Approximate values from a learned model for materials that may not exist:

IrZnGe2 in Cmcm was studied in ML-r2SCAN, where its formation energy E_f calculated with spin–orbit coupling (SOC) equals -0.16 eV atom⁻¹. Within ML-r2SCAN, Au2 Ba1 Mg1 O4 in Cmmm is found to have a formation energy E_f calculated with spin–orbit coupling (SOC) of -1.54 eV atom⁻¹. Cu1 Si1 Y1 in Pnma was studied in ML-r2SCAN, where its formation energy E_f calculated with spin–orbit coupling (SOC) equals -0.69 eV atom⁻¹. Ca2AuCo3Sn4 in P-4m2 was studied in ML-r2SCAN, where its formation energy E_f calculated with spin–orbit coupling (SOC) equals -0.23 eV atom⁻¹. Within ML-r2SCAN, AgSbIr2 in C2/m is found to have a formation energy E_f calculated with spin–orbit coupling (SOC) of 0.09 eV atom⁻¹. Au2 Bi1 P2 in Cmcm was studied in ML-r2SCAN, where its formation energy E_f calculated with spin–orbit coupling (SOC) equals -0.07 eV atom⁻¹. In15 Mg4 Sr1 in P4/mmm was studied in ML-r2SCAN, where its formation energy E_f calculated with spin–orbit coupling (SOC) equals -0.14 eV atom⁻¹. Ag1 K1 S3 Th1 in Cmcm was studied in ML-r2SCAN+rVV10, where its formation energy E_f calculated with spin–orbit coupling (SOC) equals -1.63 eV atom⁻¹.